Surrogate-model predictions

1. Fd-3m MgCu2(111)/Fm-3m nickel disilicide (111): ML-r2SCAN+rVV10 W_sep 2.8 J m-2
2. R-3m Bi3Se4(0001)/F-43m gallium phosphide (111)B: ML-r2SCAN+rVV10 (remark: this method failed a lab check: work of separation) W_sep 0.5 J m-2